Estimated by a model fitted to DFT

cubic gallium nitride (100) on tetragonal AgLaOS(001) / ML-r2SCAN+rVV10 / ideal work of separation (W_sep): 2.3 J m-2
Pm-3m MgAg(100) on Pna21 ZnGeN2(010) / ML-r2SCAN+rVV10 (remark: this method failed a lab check: work of separation) / ideal work of separation (W_sep): 2.1 J m-2
rhombohedral RbNdS2(10-14) on rhombohedral rubidium iodate (11-20) / ML-r2SCAN+rVV10 / ideal work of separation (W_sep): 0.5 J m-2
zinc(0001) on corundum-type gallium oxide (11−20) / ML-r2SCAN+rVV10 (remark: this method failed a lab check: a work of adhesion's change between two substrates) / separation work: 0.7 J m-2
B2 YAg(100) on cubic lead sulfide (100) / ML-r2SCAN+rVV10 (remark: this method failed a lab check: work of separation) / ideal work of separation (W_sep): 2.1 J m-2
cubic LaNi2(100) on hexagonal YCu5(10-10) / ML-r2SCAN+rVV10 / ideal work of separation (W_sep): 2.7 J m-2
Pm-3m TiRu(110) on Fm-3m CoSi2(110) / ML-r2SCAN+rVV10 / ideal work of separation (W_sep): 4.6 J m-2
hexagonal magnesium(10-10) on orthorhombic calcium chloride (010) / ML-r2SCAN+rVV10 (remark: this method failed a lab check: work of separation) / ideal work of separation (W_sep): 0.3 J m-2
cubic vanadium nitride (100) on orthorhombic CaAg(001) / ML-r2SCAN+rVV10 / ideal work of separation (W_sep): 1.4 J m-2
rock-salt sodium iodide (100) on orthorhombic calcium chloride (100) / ML-r2SCAN+rVV10 / ideal work of separation (W_sep): 0.2 J m-2
cubic sodium chloride (110) on orthorhombic strontium hafnate (010) / ML-r2SCAN+rVV10 / ideal work of separation (W_sep): 1 J m-2
A15 Nb3Au(100) on orthorhombic antimony trisulfide (100) / ML-r2SCAN+rVV10 (remark: this method failed a lab check: work of separation) / ideal work of separation (W_sep): 2.8 J m-2